Machine-learning estimates for possibly hypothetical materials (not calculations).

We ran ML-r²SCAN+rVV10 on Te2Se2O3 (space group C2) and found that its estimated Eg^SOC is 1.44 eV. We ran ML-HSE06 on ScSiBO5 (space group P3121) and found that its n_max − n_min is 0.024.